Q: What does ML-r²SCAN+rVV10 with HSE06 band edges give for a vacant Te site in Ba$_6$TeS$_5$ in C2/m (in the growth that favours it most) (remark: further charges may be stable)?
A: The formation energy ΔE$_f$ with the Fermi level at the center of the bandgap is -1.21 eV.

Task: estimate the ML-r²SCAN with HSE06 band edges result for interstitial H in Ag2ZnGeS4 in I-4 (in the growth that favours it most) (remark: further charges may be stable).
Answer: formation energy ΔE$_f$ with the Fermi level at the center of the bandgap 1.31 eV

Q: What does an ML model of the study of a defect (r²SCAN, against HSE06's band edges) give for substitutional Sb on the Se site in Al$_4$C$_2$SeS in I$\bar{4}$ (remark: further charges may be stable)?
A: The defect formation energy at mid-gap under the most favorable growth conditions is 2.37 eV.

Task: estimate the ML-r²SCAN+rVV10 with HSE06 band edges result for substitutional Sr on the Bi site in Ba$_2$MgBi$_2$ in Cmc2$_1$ (in the growth that favours it most) (remark: further charges may be stable).
Answer: formation energy ΔE$_f$ with the Fermi level at the center of the bandgap 2.05 eV

Q: What does an ML model of the study of a defect (r²SCAN, against HSE06's band edges) give for F at an interstitial site in Zn$_2$Sn$_2$SbP$_3$ in C2 (remark: further charges may be stable)?
A: The defect formation energy at mid-gap under the most favorable growth conditions is 1.18 eV.

Q: What does ML-r²SCAN+rVV10 with HSE06 band edges give for substitutional B on the S site in ScInS$_3$ in Cmc2$_1$ (in the growth that favours it most) (remark: further charges may be stable)?
A: The formation energy ΔE$_f$ with the Fermi level at the center of the bandgap is 3.69 eV.

Q: What does ML-r²SCAN with HSE06 band edges give for substitutional Sc on the Ca site in SrCaSn in Pnma (in the growth that favours it most) (remark: further charges may be stable)?
A: The formation energy ΔE$_f$ with the Fermi level at the center of the bandgap is 0.06 eV.

Q: What does an ML model of the study of a defect (r²SCAN, against HSE06's band edges) give for substitutional Mg on the Al site in GaAl$_3$N$_4$ in Pm (remark: further charges may be stable)?
A: The defect formation energy at mid-gap under the most favorable growth conditions is 0.55 eV.